Compound	Space group	Theory	Effective mass of holes [m_e]
Fe2Sb3O10	P-1, No. 2	ML-r2SCAN+U	17